crystal  space group  method  formation energy [eV per atom]
orthorhombic LaMg$_2$Pt  No. 63  ML-r²SCAN  -0.74
hexagonal LiInGa$_2$  No. 194  ML-r²SCAN  -0.12
rhombohedral ordered YSe$_{0.5}$Te$_{0.5}$  No. 166  ML-r²SCAN+rVV10  -1.83
orthorhombic Sr$_5$SnSb$_2$  No. 33  ML-r²SCAN  -1.08